Estimates, from a fitted model

# ML-estimated linear thermal expansion coefficient [10⁻⁶/K]; ML-estimated melting point [K]; ML-estimated Young's modulus [GPa]; ML-estimated Debye temperature [K]; ML-estimated highest Raman-active frequency [cm⁻¹]
Be3Al1.9Ga0.1Si6O18 = 0.3, 1907, 200, 800, 1201
PrNi13 = 12, 1623, 190, 400, 307
Pca21 MoFe2O6 = 9, 1331, 150, 470, 881
RuCoNiCr = 12, 1589, 280, 470, 265
Pm-3m Cu3ZrSr = 15, 1048, 72, 240, 223
Zr6Si2B = 9, 2325, 220, 420, 460
AgY3Cl10 = 20, 822, 28, 200, 310
NdSr2SbO6 = 9, 2363, 160, 440, 711
Be13Sc = 9, 1812, 280, 1100, 834
Ti6SiFeC4 = 10, 2381, 320, 700, 657
K2Zr4Ge3N10 = 7.4, 1816, 170, 460, 863
BiZr2NaS6 = 13, 1341, 59, 250, 373
ErPSe = 12, 1823, 120, 300, 343
AlNaGe2O6 = 7.8, 1577, 170, 580, 948
Ti3AlON = 9, 2168, 270, 630, 589
Fe3N0.1P0.9 = 11, 1357, 190, 400, 483